Surrogate-model predictions

Crystal	Method	Remark	Work of separation [J m-2]
CoGe(001) (C2/m)/MgTi2O5(023) (Cmcm)	ML-r²SCAN+rVV10	this method failed a lab check: work of separation	1.48
SrAu2O4(100) (I41/a)/CuInO2(01-12) (R-3m)	ML-r²SCAN+rVV10	-	1.68
Pm-3m YbPd(111) on Pm-3m UO3(100)	ML-r²SCAN+rVV10	this method failed a lab check: work of separation	2.51
Im-3m Nb(110) on P4/mmm NbIr(100)	ML-r²SCAN+rVV10	-	5.38
MoB2(10-14) (R-3m)/Nb(111) (Im-3m)	ML-r²SCAN+rVV10	-	4.02
Pd4Se(100) (P-421c)/Nb5Si3(101) (I4/mcm)	ML-r²SCAN+rVV10	-	4.57
Ni3Se2(10-11) (R32)/SrF2(110) (Fm-3m)	ML-r²SCAN+rVV10	this method failed a lab check: work of separation	0.4
P63/mmc Lu(0001) on Pm-3m LiTl(100)	ML-r²SCAN+rVV10	-	2.1
Zn2PN3(100) (Cmc21)/GaN(10-10) (P63mc)	ML-r²SCAN+rVV10	-	1.52
Pm-3m Ni3Ge(100) on P-3m1 HfTe2(0001)	ML-r²SCAN+rVV10	-	1.71
P4/mmm CuAu(110) on Pm-3m ScPt3(110)	ML-r²SCAN+rVV10	-	3.51
Fe4N(100) (Pm-3m)/RuS2(100) (Pa-3)	ML-r²SCAN+rVV10	this method failed a lab check: work of separation	3.34